Surrogate-model predictions

crystal, space group, case, method, result
4H-SiC, No. 186, aluminum–germanium complex (Al_Si–Ge_C), surrogate hybrid DFT (HSE06), complex binding energy for neutral pair from neutral constituents (positive means attraction) 0.89 eV
monoclinic HfO2, P21/c, Ca on Hf's site next to Ni on Hf's site, estimated hybrid DFT (HSE06), complex binding energy for Ca_Hf^{2-} + Ni_Hf^{2-} ⇌ (Ca_Hf-Ni_Hf)^{4-} (positive means attraction) -0.56 eV
cubic diamond (C), -, tin–manganese complex (Sn_C–Mn_i), estimated hybrid DFT (HSE06), complex binding energy for neutral pair from neutral constituents (positive means attraction) 0.88 eV
hexagonal La2O3, P-3m1, Sn on La's site next to interstitial O, ML-hybrid DFT (HSE06), complex binding energy for EF at the CBM (positive means attraction) -0.31 eV
InP, -, boron–cadmium complex (B_In–Cd_In), ML-hybrid DFT (HSE06), complex binding energy for B_In^{0} + Cd_In^{1-} ⇌ (B_In-Cd_In)^{1-} (positive means attraction) 0.04 eV
wurtzite GaN, P63mc, Cl on N's site next to a vacancy of Ga, ML-predicted hybrid DFT (HSE06), complex binding energy for Cl_N^{2+} + V_Ga^{0} ⇌ (Cl_N-V_Ga)^{2+} (positive means attraction) 2.26 eV
zircon (ZrSiO4), -, carbon–zinc complex (C_Zr–Zn_Zr), ML-estimated hybrid DFT (HSE06), complex binding energy for neutral pair from neutral constituents (positive means attraction) 1.12 eV
corundum (Al2O3), -, gallium–nitrogen complex (Ga_O–N_O), surrogate hybrid DFT (HSE06), complex binding energy for Ga_O^{2+} + N_O^{0} ⇌ (Ga_O-N_O)^{2+} (positive means attraction) 3.03 eV
quartz (SiO2), No. 154, silver–sulfur complex (Ag_Si–S_O), estimated hybrid DFT (HSE06), complex binding energy for Ag_Si^{1+} + S_O^{1+} ⇌ (Ag_Si-S_O)^{2+} (positive means attraction) 6.32 eV
h-BN, -, aluminum–oxygen complex (Al_B–O_i), ML-hybrid DFT (HSE06), complex binding energy for Al_B^{0} + O_i^{1+} ⇌ (Al_B-O_i)^{1+} (positive means attraction) 1.06 eV
AlN, -, manganese–tellurium complex (Mn_Al–Te_N), ML-hybrid DFT (HSE06), complex binding energy for Mn_Al^{1+} + Te_N^{1+} ⇌ (Mn_Al-Te_N)^{2+} (positive means attraction) 0.79 eV
diamond cubic Si, Fd-3m, N on Si's site next to interstitial Li, ML-hybrid DFT (HSE06), complex binding energy for N_Si^{0} + Li_i^{1+} ⇌ (N_Si-Li_i)^{1+} (positive means attraction) 0.31 eV
monoclinic ZrO2, P21/c, Si on Zr's site next to interstitial H, ML-hybrid DFT (HSE06), complex binding energy for neutral pair from neutral constituents (positive means attraction) 1.09 eV
Ge, -, silicon–carbon complex (Si_Ge–C_i), surrogate hybrid DFT (HSE06), complex binding energy for Si_Ge^{0} + C_i^{0} ⇌ (Si_Ge-C_i)^{0} (positive means attraction) 0.52 eV
alpha-quartz GeO2, P3121, Ga on O's site next to interstitial K, surrogate hybrid DFT (HSE06), complex binding energy for Ga_O^{3+} + K_i^{1+} ⇌ (Ga_O-K_i)^{4+} (positive means attraction) -0.85 eV
cubic In2O3, -, calcium–oxygen complex (Ca_In–O_i), surrogate hybrid DFT (HSE06), complex binding energy for neutral pair from neutral constituents (positive means attraction) 1.51 eV
beta-Ga2O3, -, iodine–phosphorus complex (I_O–P_O), estimated hybrid DFT (HSE06), complex binding energy for I_O^{1+} + P_O^{3+} ⇌ (I_O-P_O)^{4+} (positive means attraction) -0.34 eV